Estimates, from a fitted model

IIRC the ML-estimated C11 of DyBI₆ is around 26.4 GPa.
PrPSe3 (ML-estimated band-gap energy: 2.15 electron-volts)
At room temperature the ML-estimated ε_∞ of Sm2CaO4 is approximately 3.4.
The reference value for the ML-estimated melting point of Cd2Sn is 488 K.
Short answer: ML-estimated band gap of YbH₃ is 2.09 eV.
Under ambient conditions, YRh₀.₄Pt₀.₆N has an ML-estimated thermal conductivity k of 18.7 W/(m K).
<!-- F₂ ML-estimated refractive index: 1.4 -->
Properties of CdCH4AsSe
ML-estimated volume per atom V₀: 14.62 Å^3